## tetragonal InZn2AsN4(110) surface [I-42m, no. 121]
ML-DFT-r2SCAN results
surface energy: 1.73 J m-2